Machine-learning estimates, not calculations

crystal, symmetry, system, theory, remark, ε(+2/+1) referenced to the valence band edge [eV]
monoclinic HfO2, P21/c, Ti on the Hf sublattice as a nearest neighbour of substitutional Be on the Hf site, ML-predicted HSE06, shallow levels aren't counted, 0.31